# Estimates from a network trained on simulations for real and hypothetical materials

ML-r2SCAN+rVV10 with HSE06 band edges predicts that Ni(111) deposited on rock salt-structured NaCl(001) has a barrier height Φ_Bn of 2.73 eV. ML-r2SCAN+rVV10 with HSE06 band edges predicts that Os(0001) deposited on cubic perovskite-structured KMgF3(110) has a barrier height Φ_Bn of 3.74 eV. ML-r2SCAN+rVV10 with HSE06 band edges predicts that CuPd(110) deposited on Sr-ended orthorhombic perovskite-structured SrHfO3(101) has a barrier height Φ_Bn of 3.06 eV. ML-r2SCAN+rVV10 with HSE06 band edges predicts that Co(0001) deposited on B-type pentoxide-structured Ta2O5(100) has a barrier height Φ_Bn of 0.98 eV. ML-r2SCAN+rVV10 with HSE06 band edges predicts that Cu3Au(111) on KBr(001) (rock salt structure) has a barrier height Φ_Bn of 2.59 eV. ML-r2SCAN+rVV10 with HSE06 band edges predicts that Pd(111) deposited on paratellurite-structured TeO2(100) has a barrier height Φ_Bn of 2.15 eV. ML-r2SCAN+rVV10 with HSE06 band edges gives Sr(001) on C(110) (diamond structure) a barrier height Φ_Bn of 3.88 eV. ML-r2SCAN+rVV10 with HSE06 band edges gives CoAl(110) deposited on scheelite-structured SrMoO4(112) a barrier height Φ_Bn of 0.90 eV.